A fitted model's guesses for real and hypothetical materials:

We ran ML-r2SCAN+rVV10 on C₂₀H₂₄P₆NiO₄ in P1̄ and found that its hole effective mass is 11.9 m₀.
When Pb(111) deposited on Y-terminated aluminium diboride-type YB₂(112̄1) is calculated with ML-r2SCAN+rVV10 (remark: this method failed a lab check), the work of separation is 1.46 J/m².
When the ZrLa₃N₄ (001) surface in I4₁/acd is calculated with ML-RPBE, the RPBE-calculated oxygen adsorption energy ΔE_O* is -1.37 eV.
When SnCu₂Hf₃ in P4/nmm is calculated with ML-DFT-r2SCAN, the formation energy per atom is -0.20 eV per atom.